Estimated by a model fitted to DFT

With ML-estimated r2SCAN+rVV10, we obtain for Ag2O3(010) covered by hexagonal Co(0001) (remark: this method failed a lab check: work of separation) a work of separation of 5.56 J/m².